Estimated by a model fitted to DFT

We ran estimated r²SCAN+rVV10 on a NiB (010) (Cmcm)/RuGa₂ (111) (Fddd) junction (remark: this method failed a lab check: work of separation) and found that its work per unit area to separate the interface into two free surfaces is 2.49 J/m^2.